1. tetragonal Sr2Pd3CuZn4 intermetallic (P-4m2): ML-r2SCAN interband ε2 (1.25 eV) 27.5
2. Zr5NbRu4 (P4/mmm): ML-r2SCAN interband ε2 (1.25 eV) 32.4
3. Cu5Au6Sb (Immm): ML-r2SCAN interband ε2 (1.25 eV) 28.8
4. tetragonal Hf17Co6Cu2Rh13 intermetallic (P4/mmm): ML-r2SCAN interband ε2 (1.25 eV) 23.7
5. orthorhombic Y3Cu3Sb (yttrium copper antimonide) (Pmm2): ML-r2SCAN interband ε2 (1.25 eV) 24.3
6. Sc3Cu2 (P-3m1): ML-r2SCAN interband ε2 (1.25 eV) 21.1
7. orthorhombic Y4Ni3Zn intermetallic (Pmm2): ML-r2SCAN interband ε2 (1.25 eV) 29.1
8. orthorhombic Sr3Nb2O7 (strontium niobium oxide) (Cmcm): ML-r2SCAN interband ε2 (1.25 eV) 2.03